For the model, TaNbVTeMo gets an ML-estimated hardness of 3.96 GPa.
Note that the room-temperature ML-estimated H_V of SrCo2Sn2 is 6.8 GPa.